| Compound | Space group | System | Functional | Result |
|---|---|---|---|---|
| Ra4O7 | P-1 | - | ML-r²SCAN | static dielectric constant ε0 20.1 |
| V | Im-3m | dilute Nb solute | ML-r²SCAN | heat of solution with respect to the pure elemental solute 0.22 eV |
| Na4Li18Nb3Mo3ClO27 | P21/c | - | ML-r²SCAN | ΔEf -2.40 eV atom⁻¹ |
| Au8NbO4(AsO4)7 | C2 | - | ML-r²SCAN | modulus of rigidity 21.8 GPa |